Surrogate-model predictions

estimated HSE06 predicts that an Ag–F defect pair (Ag_Hf–F_O) in orthorhombic HfO₂ (space group No. 29) has an association energy (Fermi level at the host's own trapped hole's level, positive means attraction) of 0.31 eV.
ML-estimated HSE06 gives F on O's site next to Re on Al's site in α-Al2O3 (space group R-3c) an association energy (EF at the VBM, positive means attraction) of -1.83 eV.
ML-predicted HSE06 gives a S–vacancy defect pair (S_As–V_Al) in zincblende AlAs (space group No. 216) an association energy (S_As⁺ + V_Al⁻ ⇌ (S_As–V_Al)⁰, positive means attraction) of 1.08 eV.
ML-HSE06 predicts that an As–Co defect pair (As_Si–Coᵢ) in diamond cubic Si has an association energy (As_Si⁺ + Coᵢ⁰ ⇌ (As_Si–Coᵢ)⁺, positive means attraction) of -0.08 eV.
surrogate HSE06 predicts that a Fe–Cu defect pair (Fe_Ga–Cuᵢ) in ZB GaAs has an association energy (Fe_Ga⁻ + Cuᵢ⁺ ⇌ (Fe_Ga–Cuᵢ)⁰, positive means attraction) of 0.63 eV.
ML-estimated HSE06 predicts that an As–B defect pair (As_Si–B_Si) in 3C-SiC has an association energy (As_Si⁺ + B_Si⁻ ⇌ (As_Si–B_Si)⁰, positive means attraction) of 0.53 eV.
ML-estimated HSE06 predicts that Lu on Zr's site next to W on Hf's site in HfZrO4 (space group Pc) (an ordered alloy) has an association energy (Fermi level at the host's own trapped hole's level, positive means attraction) of 0.13 eV.
surrogate HSE06 gives Mg on Al's site next to Mn on Al's site in wurtzite AlN (space group P63mc) an association energy (Mg_Al⁻ + Mn_Al²⁺ ⇌ (Mg_Al–Mn_Al)⁺, positive means attraction) of 1.11 eV.